Provenance: each value below was estimated by a machine-learned model emulating the named method, and none was calculated or measured. Some random noise has been added.

Going by surrogate HSE06, the binding energy (separated minus paired, all defects neutral) for a pair of adjacent defects in WS2 (P63/mmc) comprising an interstitial Li atom and substitutional Te on the S site should be about 0.15 eV.
Surrogate HSE06 puts the pairing energy (isolated neutral defects minus neutral pair, positive if bound) for tetragonal SrTiO3 with substitutional Bi on the O site sitting right next to Li at an interstitial site at about 1.97 eV.
For the neutral-pair binding energy for Sb on a host lattice site next to Ga on the C sublattice in C (Fd-3m), the surrogate HSE06 value is 2.61 eV.
For the first-neighbour pair formed by the H_O substitutional defect and the Zn_i defect in wurtzite ZnO, the surrogate HSE06 binding energy (energy released when two neutral defects form a neutral pair) is about 0.82 eV.
In surrogate HSE06, the pair binding strength (energy by which the neutral pair lies below its separate neutral constituents) associated with an interstitial Cr atom and Al at an interstitial site in adjacent positions in the GaP lattice is about 0.87 eV.
Note that the surrogate HSE06 binding energy for a single Ru interstitial paired with the Mn_W substitutional defect at nearest-neighbour distance in bulk 2H-WS2 (remark: all defects neutral) is about 1.36 eV.
The surrogate HSE06 data give the pair binding energy (neutral charge states, negative if unbound) for interstitial Pd as a nearest neighbour of Na occupying one Be site in wurtzite BeO as about 7.3 eV.
Turning to bulk 2H-WS2 containing an extra W atom between lattice sites and the Ta_i defect as nearest neighbours, the surrogate HSE06 complex binding energy (sum of the two neutral formation energies minus that of the neutral pair) amounts to 1.4 eV.
The surrogate HSE06 prediction for the defect-pair binding energy (all species neutral, positive for attraction) of the first-neighbour pair formed by Sc at a site normally held by W and La occupying one W site in bulk 2H-WS2 is 0.7 eV.
Using surrogate HSE06, we find that the neutral complex binding energy for the nearest-neighbour pair of the Hf monovacancy and the Mn-on-Hf substitution in Hf0.5Zr0.5O2 in hafnia's polar orthorhombic form, with Hf and Zr in alternate (001) planes is 1.4 eV.
The predicted binding energy (separated minus paired, all defects neutral) for the 1NN complex of Si substituting for N with substitutional P on the N site in cubic BN, using surrogate HSE06, is 0.91 eV.
The surrogate HSE06 result for the pair binding strength (energy by which the neutral pair lies below its separate neutral constituents) of the nearest-neighbour pair of the P_N substitutional defect and an interstitial C atom in bulk hexagonal BN is 2.9 eV.
